Estimates, from a fitted model

# ML-estimated fundamental gap [eV]; ML-estimated shear modulus [GPa]
AlAg9S6 is 1.4 13.7
Zn2ScSb0.98As0.02O6 is 3.9 80
Li3TaSe2S2 is 3.2 8.0
Cs3As2Br2.7Cl6.3 is 2.8 7.4
CsLuSe2 (R-3m, rhombohedral) is 3.1 24.3
Tm3GaB4O12 is 6.3 83
AgGa0.8In0.2S2 is 2.5 19.7
NaAg3SeBr2 is 1.8 9.4
NdCa0.06Mn0.94O3 (Pnma, orthorhombic) is 1.2 68
TlGeBr3 is 2.8 6.6
NaBGe2O6 (C2/c, monoclinic) is 5.3 46.6
InO15Sm3W3 is 3.8 54
Tb9Hg4PbSe18 is 1.5 22.2
Fe0.75Co0.25I2 is 3.9 9.2
GeSb0.8As0.2Se is 1.1 16.1
AgSe1.25SbO0.75 is 1.2 21.5
Zn0.15Mn0.85Ga2Se4 is 2.5 21.5
Ga0.73Sb1.27Se0.006 is 0.55 28.2
Cd0.9071Zn0.0281Bi0.0682Se0.9966 is 1.7 14.8
Hf0.52Ti0.48Se2 is 0.32 23.6
Cu5B3O9F is 2.4 43.2
Rb2CuSn(IBr2)2 is 1.5 7.1
Dy3MgFeO7 is 2.5 74
LiFeSe2 is 0.64 13.2
CsPbBr1.41Cl1.59 is 2.6 8.1
SbTeI0.97Br0.03 is 1.2 11.3
Zn0.8Mg0.2AgPS4 is 2.8 20.1
K5CuI5Cl14 is 1.7 4.95
CeOF is 3.1 54
Tb2Te3 is 0.76 27.5
MgS0.7Cr0.3O4 is 3.5 42.1
Cd2NiI6 is 2.3 9.0